Calculated results with some random noise added

{"compound": "Ni", "space_group": "Fm-3m", "system": "Zn migration by the vacancy mechanism, fcc, on Ni's site, paired with a vacancy of Ni", "method": "approximate r2SCAN", "hopping barrier for long-range diffusion (in all three dimensions) [eV]": 1.85}
{"compound": "GeO2", "space_group": "P42/mnm", "system": "interstitial H atoms in charge state +1, rutile", "method": "approximate r2SCAN", "rate-limiting migration barrier (along [0 0 1]) [eV]": 0.22}